Estimates only: a machine-learned model predicted what each named method would give, and no value below is a calculation or measurement. Some random noise has been added.

For the interstitial trapping energy (energy before capture minus energy after, neutral charge states throughout) of the defect in diamond cubic Si (Fd-3m) made by adding interstitial manganese to a vacancy decorated with two Al on adjacent substitutional sites, ML-estimated HSE06 hybrid DFT yields 2.9 eV.
Next is the O_C–N_i pair in 4H-silicon carbide (P6_3mc), where ML-estimated HSE06 hybrid DFT puts the binding energy (neutral pair from neutral constituents, isolated defects minus complex) at 3.59 eV.
For one chlorine atom in an interstitial position at the interface of Si(001) with an overlayer of amorphous Ga2O3 (remark: an idealized interface; a learned potential made the glass), we find the ML-estimated r2SCAN meta-GGA solute segregation energy (energy with the dopant at its preferred interface site less that with it in the semiconductor) to be about -2.47 eV.
For vanadium at an interstitial site paired with silver at an interstitial site in rutile TiO2, the association energy for neutral defects (positive means attraction) at the ML-estimated HSE06 hybrid DFT level of theory is about -0.2 eV.
For the Ag(111)/B-terminated TaB2(0001) interface after the addition of 3/4 ML of aluminum (remark: this method has passed no lab check, and failed one on pairs that react), the work of separation expected from ML-estimated r2SCAN+rVV10 is 2.63 J/m2.
With ML-estimated HSE06 hybrid DFT, the total binding energy (energy released on assembling the neutral cluster from isolated neutral defects) for the dopant-decorated vacancy Al3InV in germanium (Ge) is 2.5 eV.
Going by ML-estimated r2SCAN meta-GGA, the relaxed work of separation for an interface holding boron at a coverage of 1/4 ML between Sn(100) and Ti-terminated Ti5Si3(0001) (remark: not checked against measurements) should be about 2.0 J/m2.
When the W(110)/YAlO3(010) interface with 2.7 atoms of carbon per square nanometre (remark: this method failed a lab check: a work of adhesion's change between two substrates) is treated with ML-estimated r2SCAN+rVV10, the separation energy per unit area (after relaxation, impurity kept on the side that minimizes the energy) is 2.4 J/m2.
The ML-estimated HSE06 hybrid DFT functional places the complex binding energy for neutral defects (energy cost of separating the pair) for the Se–Zn complex (Se_Ge–Zn_Ge) in α-Ge at 1.8 eV.
ML-estimated r2SCAN meta-GGA impurity-modified work of separation for the interface between Re(0001) and ZnO(10-10) containing sulfur at an areal density of 7.0 nm^-2 (remark: not checked against measurements): about 0.3 J/m2.
